# Values estimated by a neural network for known or invented materials (not first-principles results)

ML-DFT (r2SCAN) run on rhombohedral N2YRuO6 (R-3) finished: largest spin moment within a sphere = 0.7 μB
ML-r2SCAN shifted to the HSE06 gap with spin–orbit coupling run on cubic Cs2Pb2Te3 (I2_13) finished: onset of direct absorption at 1 per μm = 1.3 eV
an ML model of an independent-particle absorption spectrum (r2SCAN, shifted to HSE06's gap) run on CsBeH3 (P63/mmc) finished: refractive index at 589 nm = 1.7
ML-DFT (r2SCAN) run on TiV2MoO6 (R3) finished: Curie Weiss temperature = -735 K